{"compound": "Ba2Sb2O5", "space_group": "Pnma", "method": "ML-DFT (r2SCAN)", "remark": "without LO-TO splitting", "highest zone-center phonon [cm⁻¹]": 726}